Read every value below as a machine-learned estimate of what the stated method would give, not as a calculation or measurement. Some random noise has been added.

What does surrogate HSE give for the association energy for neutral defects (energy cost of separating the pair) of the complex formed by a substitutional Nb impurity at the Si site and a substitutional Bi impurity at the Ge site in zinc-blende SiGe (an ordered alloy)? 1.4 eV.
This section concerns the interface between Sn(100) and rock salt-type KCl(001) containing an amount of S equivalent to 1.17 ML (remark: not checked against measurements), whose relaxed work of separation (impurity left on the energetically preferred surface) in surrogate r²SCAN is 0.2 J m⁻².
The trap binding energy (last interstitial only, all species neutral, positive if trapped) that surrogate HSE assigns to the defect in Si made by adding N at an interstitial site to the vacancy-dopant cluster AlV is 4.3 eV.
System: Br on Si's site next to Y on Si's site in zinc-blende SiGe (F-43m, an ordered alloy); functional: surrogate HSE; binding energy (positive if they attract) (between neutral defects): 1.92 eV.
In the case of As on Te's site next to H on Te's site in ZnTe (F-43m), the binding energy (positive if they attract) (between neutral defects) from surrogate HSE is about 0.6 eV.
The surrogate r²SCAN number for the relaxed separation work of the interface between Pd(111) and anti-CdI2-type Ta2C(01-12) containing 1.3e15 H atoms per square centimetre (remark: not checked against measurements) is 3.22 J m⁻².
For a system consisting of an interface holding Cl at 3/4 monolayer coverage between Cd(0001) and B-terminated aluminium diboride-type ZrB2(0001) (remark: not checked against measurements), the surrogate r²SCAN separation energy per unit area (after relaxation, impurity kept on the side that minimizes the energy) is about 0.14 J m⁻².
